Approximate values: calculated results with some random noise added.

Approximate r2SCAN meta-GGA | the O_S-P_S complex in 2H-MoS₂ | energy of the lowest-lying structure found with net charge -1 and pair distance 4.44 Å, referenced to the closest pair | about 0.07 eV
Q: What is the approximate HSE06 + SOC CBO (Hg₀.₀₆₂₅Zn₀.₅Cd₀.₄₃₇₅S relative to Ge) for a germanium/Hg₀.₀₆₂₅Zn₀.₅Cd₀.₄₃₇₅S heterostructure (substrate: Ge(110)) (remark: this method failed a lab check: barrier for electrons)? A: -0.3 eV.
The approximate r2SCAN+rVV10 with HSE06 band edges prediction for the φBn of NdZn(110) deposited on copper aluminum ditelluride (110) (remark: this method failed a lab check: a barrier's change between two metals on one substrate; 4f levels left out) is 0.77 eV.
With approximate HSE06 hybrid DFT, the pair binding energy (neutral defects, positive if bound) for the Y_Ca-Fᵢ complex in alpha-CaF₂ is 7.7 eV.
The approximate PBE0 data give the pair binding energy (B_Si′ + C_O× ⇌ (B_Si–C_O)′, positive if bound) for the B_Si-C_O complex in alpha-quartz SiO₂ as 0.3 eV.
The short answer is that the approximate HSE06 hybrid DFT pair binding energy (neutral defects, positive if bound) for the Va_O-Hᵢ complex in zircon-type HfSiO₄ is about 1.9 eV.
The approximate HSE06 + SOC data give the VBO (GaAs₀.₅P₀.₄₃₇₅Sb₀.₀₆₂₅ relative to Ge) for a GaAs₀.₅P₀.₄₃₇₅Sb₀.₀₆₂₅/germanium heterostructure (substrate: GaAs(110)) as about -0.57 eV.
Based on approximate r2SCAN with HSE06 band edges, the φBp for ZrGa deposited on 4H-SiC(0001) (remark: this method failed its lab check) is estimated at about 2.16 eV.
In the case of Sc in place of Ga or In at the interface of In0.5Ga0.5P on GaAs(001) (0.78×10¹⁴ per cm²), the interfacial segregation energy relative to bulk GaAs from approximate r2SCAN meta-GGA is -0.33 eV.
This section concerns molybdenum(111) deposited on strontium uranate (01-12) (remark: this method failed a lab check: a barrier's change between two metals on one substrate), whose φBn in approximate r2SCAN+rVV10 with HSE06 band edges is about 0.7 eV.
